{"compound": "CoLu/a-HfO2 interface, interfacial oxygen 2 nm⁻²", "method": "ML-DFT-r2SCAN", "remark": "a learned potential made the glass", "unrelaxed interfacial separation energy per unit area [J m⁻²]": 3.7}